Wherever a method is named below, the value is a machine-learned estimate of what it would give, not a calculation or measurement. Some random noise has been added.

With exchange and correlation described by ML-estimated HSE06, the pair dissociation energy (energy needed to split the neutral pair into isolated neutral defects) for the nearest-neighbour pair of vanadium occupying one Si site and Ti at an interstitial site in Si (Fd-3m) is 1.6 eV.
The table lists the ML-estimated HSE06 pair dissociation energy (energy needed to split the neutral pair into isolated neutral defects) for Hf at a site normally held by Ge and Sc at an interstitial site on neighbouring sites in SiGe as 1.4 eV.
Checked the ML-estimated HSE06 sequential binding energy (energy with which the preformed neutral cluster holds one further neutral interstitial) for an extra Mn atom between lattice sites bound to a vacancy decorated with two In on adjacent substitutional sites in Si (Fd-3m) and got 2.4 eV.
The neutral-pair binding energy for germanium with one Co atom in an interstitial position sitting right next to the Ag_i defect, according to ML-estimated HSE06, is 0.7 eV.
The ML-estimated HSE06 number for the binding energy (energy released when two neutral defects form a neutral pair) of SiGe, ordered as zinc blende (the real alloy is random) with Cu on the Si sublattice sitting right next to the Be_Ge substitutional defect is about 0.6 eV.
With the ML-estimated HSE06 functional, the interstitial binding energy (relative to the existing neutral cluster and a distant neutral interstitial, positive if bound) for interstitial Zr held at a monovacancy with one Te substituted in its first shell in germanium works out to about 2.83 eV.
The ML-estimated HSE06 value of the neutral complex binding energy for SiGe (F-43m) with one P atom in place of a host Si atom sitting right next to the O interstitial is 0.7 eV.
The predicted defect binding energy (pair and separate parts all uncharged, positive means bound) for the first-neighbour pair formed by one Au atom in place of a host Ge atom and the Te_Ge substitutional defect in germanium, using ML-estimated HSE06, is 1.7 eV.
For a monovacancy with two Zn and one C substituted in its first shell in silicon (remark: all defects neutral), the ML-estimated HSE06 overall binding energy is 4.1 eV.
Question: For a complex of Bi at a site normally held by Ge and the Nb interstitial at nearest-neighbour separation in germanium (remark: all defects neutral), what is the pair binding energy in ML-estimated HSE06? Answer: 0.4 eV.
The pair binding energy (energy of the isolated neutral defects minus that of the neutral pair) that ML-estimated HSE06 assigns to the Y-on-Si substitution directly beside Zn on the Si sublattice in SiGe is about 0.8 eV.
Within the ML-estimated HSE06 approximation, the pair binding energy (energy of the isolated neutral defects minus that of the neutral pair) for a pair of adjacent defects in Ge comprising the N_i defect and the Cr interstitial takes the value 2.4 eV.
The ML-estimated HSE06 value of the pair binding strength (energy by which the neutral pair lies below its separate neutral constituents) for Ti on the Si sublattice and Na on a host lattice site in adjacent positions in the Si lattice is 2.22 eV.
